Estimates, from a fitted model

# ML-estimated conductivity effective mass of electrons [m₀]; ML-estimated Debye temperature θ_D [K]
Ca5Sn2P6 | 0.31 360
TbSI | 1.2 170
hexagonal TbTeCl [P63mc] | 0.8 190
Sr0.99La0.01SnO3 | 0.38 500
Al5Lu3Zn9P2O26 | 0.44 480
Sb6Cl7 | 0.52 150
KSc(TeO3)2 | 1.8 280
SeS3 | 0.9 170